Estimated by a model fitted to DFT

{"compound": "PdCu₃ (111) (Pm3̄m) on a zinc metasilicate (100) (C2/c) substrate", "method": "surrogate r2SCAN+rVV10", "remark": "this method failed a lab check: work of separation", "work of separation [J/m^2]": 1.28}
{"compound": "La(001) on MgF2(110) (rutile structure)", "method": "surrogate r2SCAN+rVV10", "remark": "this method failed a lab check: a work of adhesion's change between two substrates", "work of separation [J/m^2]": 0.7}
{"compound": "tantalum nitride (112̄0) (P6̄2m) on a HfRu (100) (Pm3̄m) substrate", "method": "surrogate r2SCAN+rVV10", "work of separation [J/m^2]": 4.63}
{"compound": "cobalt (110) (Fm3̄m) on a niobium carbide (100) (Fm3̄m) substrate", "method": "surrogate r2SCAN+rVV10", "work of separation [J/m^2]": 2.91}
{"compound": "indium bismuthide (001) (P4/nmm) on a strontium yttrium oxide (001) (Pnma) substrate", "method": "surrogate r2SCAN+rVV10", "remark": "this method failed a lab check: work of separation", "work of separation [J/m^2]": 0.51}
{"compound": "AuSn (101̄1) (P6₃/mmc) on a molybdenum (110) (Im3̄m) substrate", "method": "surrogate r2SCAN+rVV10", "work of separation [J/m^2]": 2.99}
{"compound": "P-6m2 MoC(11-20) on P63/mmc CuAlO2(11-20)", "method": "surrogate r2SCAN+rVV10", "remark": "this method failed a lab check: work of separation", "work of separation [J/m^2]": 2.49}
{"compound": "boron nitride (0001) (P6₃/mmc) on a magnesium germanide (110) (Fm3̄m) substrate", "method": "surrogate r2SCAN+rVV10", "work of separation [J/m^2]": 0.27}
{"compound": "PtIn₂ (110) (Fm3̄m) on a dihafnium silicide (001) (I4/mcm) substrate", "method": "surrogate r2SCAN+rVV10", "work of separation [J/m^2]": 3.11}
{"compound": "YMg (100) (Pm3̄m) on a V₃B₂ (100) (P4/mbm) substrate", "method": "surrogate r2SCAN+rVV10", "work of separation [J/m^2]": 3.2}
{"compound": "aluminum diboride (101̄1) (P6/mmm) on a zirconium tritelluride (001) (P2₁/m) substrate", "method": "surrogate r2SCAN+rVV10", "work of separation [J/m^2]": 0.6}
{"compound": "tantalum (111) (Im3̄m) on a tantalum nitride (101̄1) (P6̄m2) substrate", "method": "surrogate r2SCAN+rVV10", "work of separation [J/m^2]": 4.98}
{"compound": "HoHg (111) (Pm3̄m) on a zinc telluride (111)A (F4̄3m) substrate", "method": "surrogate r2SCAN+rVV10", "remark": "this method failed a lab check: work of separation", "work of separation [J/m^2]": 1.8}
{"compound": "Mn₂Au (001) (I4/mmm) on a cadmium diphosphide (010) (Pna2₁) substrate", "method": "surrogate r2SCAN+rVV10", "remark": "this method failed a lab check: work of separation", "work of separation [J/m^2]": 1.97}
{"compound": "P63mc MoN(10-10) on Pm-3m TmTl(100)", "method": "surrogate r2SCAN+rVV10", "work of separation [J/m^2]": 3.52}
{"compound": "SrTiN₂ (001) (P4/nmm) on a silver bromide (100) (Fm3̄m) substrate", "method": "surrogate r2SCAN+rVV10", "work of separation [J/m^2]": 1.29}
{"compound": "Ba₂ZnBi₂ (010) (Ibam) on an indium tantalate (010) (P2/c) substrate", "method": "surrogate r2SCAN+rVV10", "work of separation [J/m^2]": 1.43}
{"compound": "diplatinum silicide (112) (I4/mmm) on an iron (100) (Im3̄m) substrate", "method": "surrogate r2SCAN+rVV10", "work of separation [J/m^2]": 3.68}
{"compound": "Sb₂Te (0001) (P3̄m1) on a dysprosium oxytelluride (101) (I4/mmm) substrate", "method": "surrogate r2SCAN+rVV10", "remark": "this method failed a lab check: work of separation", "work of separation [J/m^2]": 0.33}
{"compound": "LaPb₃ (100) (Pm3̄m) on a strontium molybdate (001) (I4₁/a) substrate", "method": "surrogate r2SCAN+rVV10", "remark": "this method failed a lab check: work of separation", "work of separation [J/m^2]": 0.74}
{"compound": "niobium phosphide (001) (I4₁md) on a Ca₃Ti₂O₇ (100) (Cmc2₁) substrate", "method": "surrogate r2SCAN+rVV10", "remark": "this method failed a lab check: work of separation", "work of separation [J/m^2]": 1.54}
{"compound": "Pm-3m BaNbO3(110) on Pnma Co2Si(001)", "method": "surrogate r2SCAN+rVV10", "work of separation [J/m^2]": 1.54}
{"compound": "calcium (001) on a germanium dioxide (110) (rutile structure) substrate", "method": "surrogate r2SCAN+rVV10", "remark": "this method failed a lab check: a work of adhesion's change between two substrates", "work of separation [J/m^2]": 2.59}
{"compound": "Fm-3m CaF2(110) on Fm-3m Rb2Se(110)", "method": "surrogate r2SCAN+rVV10", "work of separation [J/m^2]": 0.67}
{"compound": "strontium sulfide (100) (Fm3̄m) on an iron monosilicide (110) (P2₁3) substrate", "method": "surrogate r2SCAN+rVV10", "work of separation [J/m^2]": 0.83}
{"compound": "platinum silicide (011) (Pnma) on a potassium zinc fluoride (110) (Pm3̄m) substrate", "method": "surrogate r2SCAN+rVV10", "remark": "this method failed a lab check: work of separation", "work of separation [J/m^2]": 0.91}
{"compound": "cobalt (100) (Fm3̄m) on a titanium (0001) (P6₃/mmc) substrate", "method": "surrogate r2SCAN+rVV10", "work of separation [J/m^2]": 5.68}
{"compound": "TiRu (111) (Pm3̄m) on a barium hydride chloride (001) (P4/nmm) substrate", "method": "surrogate r2SCAN+rVV10", "remark": "this method failed a lab check: work of separation", "work of separation [J/m^2]": 0.85}
{"compound": "hafnium oxide (101̄) (P2₁/c) on a titanium trisulfide (001) (P2₁/m) substrate", "method": "surrogate r2SCAN+rVV10", "work of separation [J/m^2]": 0.54}
{"compound": "titanium monosilicide (110) (Pnma) on a TiGa₃ (112) (I4/mmm) substrate", "method": "surrogate r2SCAN+rVV10", "work of separation [J/m^2]": 2.53}
{"compound": "nickel antimonide (101̄0) (P6₃/mmc) on a holmium monosulfide (100) (Fm3̄m) substrate", "method": "surrogate r2SCAN+rVV10", "work of separation [J/m^2]": 1.23}
{"compound": "lanthanum (0001) (P6₃/mmc) on a Nb₃Pt (111) (Pm3̄n) substrate", "method": "surrogate r2SCAN+rVV10", "work of separation [J/m^2]": 3.26}